Estimates, from a fitted model

Columns: ML-estimated fundamental gap [electron-volts]; ML-estimated high-frequency permittivity; ML-estimated volume per atom [Å³]; ML-estimated bulk modulus K [gigapascals]
InTeAlCl₄ is 3.3 3.4 30.6 12.7
GeSb₄SnZn₂ is 0.39 17 29.4 56
cubic In₀.₂Al₀.₈As (#216) is 2.1 9 23.6 71
Si₂Au is 0.9 18 17.73 113
Sm5P3SO14 is 4.5 3.6 13.45 117
GdTbO₃ is 5.4 4.2 14.40 146
Pb₀.₆Se₀.₆₅Sn₀.₃₅Te₀.₄ is 0.17 29 30.0 46.0
Cs₈Lu₂Si₂MnS₁₂ is 2.9 3.9 31.2 25.4